Machine-learning estimates for possibly hypothetical materials (not calculations).

We ran ML-r²SCAN on CsY6Au14 in P4/mmm and found that its bulk modulus is 66 GPa. We ran ML-r²SCAN on ZrMo2AgC2 in P63/mmc and found that its bulk modulus is 204 GPa. We ran ML-r²SCAN on FeIrSn intermetallic in F-43m, cubic and found that its bulk modulus is 153 GPa. We ran ML-r²SCAN on CaAgAs2 in P4/nmm and found that its bulk modulus is 62 GPa. We ran ML-r²SCAN on Y3Sc2V3Cu23Pt12 in C2/m, monoclinic and found that its bulk modulus is 162 GPa. When Ca2SrNi4O2 in P-1 is calculated with ML-r²SCAN, the bulk modulus is 79 GPa. When bismuth nickel platinum germanide (Bi2NiPtGe4) in Amm2, orthorhombic is calculated with ML-r²SCAN, the bulk modulus is 84 GPa. When yttrium(III) telluride (Y2Te3) in Fddd, orthorhombic is calculated with ML-r2SCAN+rVV10, the bulk modulus is 35 GPa.